Machine-learning estimates, not calculations

[ML-predicted r2SCAN] YOF (R-3m), Mn_Y bound to a nearest-neighbour Y vacancy carrying total charge -3, rhombohedral: long-range migration barrier = 2.94 eV
[ML-predicted r2SCAN] LaAlO3 (R-3c), migration of interstitial gold, rhombohedral, charge -1: migration enthalpy = 1.32 eV
[ML-estimated r2SCAN] ZnO (P63mc), Zr hopping via vacancies, wurtzite, on Zn's site, paired with a vacancy of Zn, charge 0: long-range migration barrier = 1.62 eV
[surrogate r2SCAN] NiSi (Pnma), P_Ni + V_Ni complex, orthorhombic: hopping barrier for long-range diffusion = 2.13 eV